The tabulated ML-estimated mean atomic volume of Mg8Co4B is 16.32 Å³ per atom.

We take the ML-estimated volume per atom of KLuMg2Hg8S12 to be 24.5 Å^3.